Estimates from a network trained on simulations for known or invented materials.

## Ga2AsSb/amorphous Al0.7Ga0.3O1.09N0.27 interface
ML-r²SCAN with hybrid band edges results
remark: a learned potential made the glass; this method failed a lab check
electron tunneling barrier: 1.49 eV

## 4H-SiC/amorphous SnHfO4 interface
ML-r²SCAN with hybrid band edges results
remark: a learned potential made the glass; this method failed a lab check
electron tunneling barrier: -0.79 eV

## GaN/amorphous BeGeO3 interface
ML-r²SCAN with hybrid band edges results
remark: a learned potential made the glass; this method failed a lab check
electron tunneling barrier: 1.71 eV

## amorphous Nd0.6Mg0.4O0.95N0.24 on monolayer MoS2
ML-r²SCAN with hybrid band edges results
remark: a learned potential made the glass; this method failed a lab check; 4f levels left out
electron tunneling barrier: 2.57 eV

## GaN/amorphous Nd0.6B0.4O1.5 interface
ML-r²SCAN with hybrid band edges results
remark: a learned potential made the glass; this method failed a lab check; 4f levels left out
electron tunneling barrier: 2.27 eV

## amorphous Zr0.8Be0.2O1.8 on 4H-SiC
ML-r²SCAN with hybrid band edges results
remark: a learned potential made the glass; this method failed a lab check
electron tunneling barrier: 0.45 eV

## 1L-WS2/amorphous SixSn1−xO2 (x = 0.7) interface
ML-r²SCAN with hybrid band edges results
remark: a learned potential made the glass; this method failed a lab check
electron tunneling barrier: 0.46 eV

## amorphous Sn0.9Ge0.1O2 on InGaAs2
ML-r²SCAN with hybrid band edges results
remark: a learned potential made the glass; this method failed a lab check
electron tunneling barrier: -0.37 eV